Formula  Space group  Case  Method  Remark  Result
GaP  F-43m  Mg on Ga's site, in the growth that favours it most  ML-r²SCAN with HSE06 band edges  further charges may be stable  formation energy (EF = Eg/2) 0.39 eV
Mg2SiS4  Pnma  F on S's site, in the growth that favours it most  ML-r²SCAN with HSE06 band edges  further charges may be stable  formation energy (EF = Eg/2) 1.44 eV
monoclinic CdTl3Br2Cl3  #12  S replacing Cl  an ML model of the study of a defect (r²SCAN+rVV10, against HSE06's band edges, with one trapped carrier's self-interaction removed)  further charges may be stable  E_f(defect) at EF = (EV + EC)/2 for the most favorable chemical potentials 0.16 eV
tetragonal SnZnLi2Se4  #121  F replacing Se, at the allowed chemical potentials that minimize its formation energy  ML-r²SCAN with HSE06 band edges  further charges may be stable  formation energy (EF = Eg/2) 1.68 eV
tetragonal AlGaCu2Te4  #82  N replacing Te, at the allowed chemical potentials that minimize its formation energy  ML-r²SCAN+rVV10 with HSE06 band edges  further charges may be stable  formation energy (EF = Eg/2) 2.83 eV
orthorhombic HfRbCsO3  #62  Ba replacing Rb, at the allowed chemical potentials that minimize its formation energy  ML-r²SCAN with HSE06 band edges  further charges may be stable  formation energy (EF = Eg/2) -0.90 eV
BaY2ZnS5  I4/mcm  F on S's site, in the growth that favours it most  ML-r²SCAN+rVV10 with HSE06 band edges  further charges may be stable  formation energy (EF = Eg/2) 0.08 eV
tetragonal BaSi3O7  #121  vacancy on the Ba sublattice, at the allowed chemical potentials that minimize its formation energy  ML-r²SCAN+rVV10 with HSE06 band edges  further charges may be stable  formation energy (EF = Eg/2) 1.81 eV
GaAs  F-43m  O on As's site  an ML model of the study of a defect (r²SCAN, against HSE06's band edges)  further charges may be stable  E_f(defect) at EF = (EV + EC)/2 for the most favorable chemical potentials 2.49 eV
moskvinite YNa2KSi6O15  -  Ba replacing K, at the allowed chemical potentials that minimize its formation energy  ML-r²SCAN with HSE06 band edges  further charges may be stable  formation energy (EF = Eg/2) -1.01 eV
Mg3HgSe4  Pmn21  Se on Hg's site, in the growth that favours it most  ML-r²SCAN with HSE06 band edges  further charges may be stable  formation energy (EF = Eg/2) 1.61 eV
orthorhombic lead zirconium oxide  -  Sr interstitial defect  an ML model of the study of a defect (r²SCAN, against HSE06's band edges)  further charges may be stable  E_f(defect) at EF = (EV + EC)/2 for the most favorable chemical potentials 3.64 eV
tetragonal NaCsTe  #129  Ba replacing Cs, at the allowed chemical potentials that minimize its formation energy  ML-r²SCAN+rVV10 with HSE06 band edges  further charges may be stable  formation energy (EF = Eg/2) -0.23 eV
orthorhombic ScCuBaS3  #63  W replacing Ba, at the allowed chemical potentials that minimize its formation energy  ML-r²SCAN with HSE06 band edges  further charges may be stable  formation energy (EF = Eg/2) 2.57 eV
cubic barium monoselenide  #225  Br replacing Se, at the allowed chemical potentials that minimize its formation energy  ML-r²SCAN+rVV10 with HSE06 band edges  further charges may be stable  formation energy (EF = Eg/2) -1.29 eV
monoclinic CdMg5S6  #12  Sn replacing Cd, at the allowed chemical potentials that minimize its formation energy  ML-r²SCAN with HSE06 band edges  further charges may be stable  formation energy (EF = Eg/2) 0.28 eV
trigonal GaGeO3  #162  F replacing O, at the allowed chemical potentials that minimize its formation energy  ML-r²SCAN with HSE06 band edges  further charges may be stable  formation energy (EF = Eg/2) 0.41 eV
tetragonal BeSi2Sb2  #82  Sb on the Si site, at the allowed chemical potentials that minimize its formation energy  ML-r²SCAN+rVV10 with HSE06 band edges  further charges may be stable  formation energy (EF = Eg/2) 0.73 eV
GeSiO4  P2/c  As on Ge's site, in the growth that favours it most  ML-r²SCAN with HSE06 band edges  further charges may be stable  formation energy (EF = Eg/2) 0.88 eV
monoclinic GaSc3S6  #4  F replacing S, at the allowed chemical potentials that minimize its formation energy  ML-r²SCAN+rVV10 with HSE06 band edges  further charges may be stable  formation energy (EF = Eg/2) 0.57 eV
lisiguangite (PtCuBiS3)  -  vacancy on the Bi sublattice, at the allowed chemical potentials that minimize its formation energy  ML-r²SCAN with HSE06 band edges  further charges may be stable  formation energy (EF = Eg/2) 1.83 eV
monoclinic dysprosium(III) oxide  #12  Ni replacing Dy, at the allowed chemical potentials that minimize its formation energy  ML-r²SCAN with HSE06 band edges  further charges may be stable  formation energy (EF = Eg/2) 0.83 eV
orthorhombic mercury dichloride  #62  vacancy on the Hg sublattice, at the allowed chemical potentials that minimize its formation energy  ML-r²SCAN+rVV10 with HSE06 band edges  further charges may be stable  formation energy (EF = Eg/2) 1.54 eV
tetragonal HgBeSi2Sb4  #82  Cu replacing Hg  an ML model of the study of a defect (r²SCAN, against HSE06's band edges)  further charges may be stable  E_f(defect) at EF = (EV + EC)/2 for the most favorable chemical potentials -0.05 eV
rhombohedral TiAg3KTe4  #148  vacancy on the K sublattice, at the allowed chemical potentials that minimize its formation energy  ML-r²SCAN+rVV10 with HSE06 band edges  further charges may be stable  formation energy (EF = Eg/2) 0.05 eV
cubic ordered CdTe0.75S0.25  #215  Li replacing Cd, at the allowed chemical potentials that minimize its formation energy  ML-r²SCAN+rVV10 with HSE06 band edges  further charges may be stable  formation energy (EF = Eg/2) 0.37 eV
Hf2Ni2InSb  I-42d  interstitial Al  an ML model of the study of a defect (r²SCAN, against HSE06's band edges)  further charges may be stable  E_f(defect) at EF = (EV + EC)/2 for the most favorable chemical potentials 3.25 eV
orthorhombic CdAgSI  #29  Ca replacing Cd  an ML model of the study of a defect (r²SCAN+rVV10, against HSE06's band edges, with one trapped carrier's self-interaction removed)  further charges may be stable  E_f(defect) at EF = (EV + EC)/2 for the most favorable chemical potentials 0.74 eV
rhombohedral tin(IV) sulfide  #166  Al replacing Sn, at the allowed chemical potentials that minimize its formation energy  ML-r²SCAN+rVV10 with HSE06 band edges  further charges may be stable  formation energy (EF = Eg/2) 0.85 eV
rhombohedral lead zirconate titanate 50/50  #160  Mo replacing O, at the allowed chemical potentials that minimize its formation energy  ML-r²SCAN with HSE06 band edges  further charges may be stable  formation energy (EF = Eg/2) 3.49 eV
tetragonal CuLiO  #139  Cl replacing O, at the allowed chemical potentials that minimize its formation energy  ML-r²SCAN with HSE06 band edges  further charges may be stable  formation energy (EF = Eg/2) 2.94 eV
monoclinic AlPbTe3  #9  vacancy on the Pb sublattice  an ML model of the study of a defect (r²SCAN+rVV10, against HSE06's band edges, with one trapped carrier's self-interaction removed)  further charges may be stable  E_f(defect) at EF = (EV + EC)/2 for the most favorable chemical potentials 0.45 eV